Surrogate-model predictions

With surrogate hybrid DFT (HSE06), we obtain for Na_i–W_Hf in ferroelectric orthorhombic hafnium(IV) oxide a binding energy ((W_Hf–Na_i)•• from W_Hf• + Na_i•, positive means attraction) of 0.09 eV.

With surrogate hybrid DFT (HSE06), we obtain for Sn on Al's site next to Zn on Al's site in α-Al2O3 (R-3c) a binding energy ((Sn_Al–Zn_Al)′′ from Sn_Al′ + Zn_Al′, positive means attraction) of -0.3 eV.

With ML-estimated hybrid DFT (HSE06), we obtain for Ga on Si's site next to Sc on C's site in 4H-SiC (P63mc) a binding energy ((Ga_Si–Sc_C)′′ from Ga_Si′ + Sc_C′, positive means attraction) of -0.67 eV.

With ML-predicted hybrid DFT (HSE06), we obtain for Mo on Ga's site next to Mo on Ga's site in beta-Ga2O3 (C2/m) a binding energy ((Mo_Ga–Mo_Ga)• from Mo_Ga× + Mo_Ga•, positive means attraction) of 0.12 eV.

Calculations on As on In's site next to O on Ga's site in InGaZnO4 (P2/m) (an ordered alloy) with ML-estimated hybrid DFT (HSE06) yield a binding energy (Fermi energy at the valence band edge, positive means attraction) of -0.63 eV.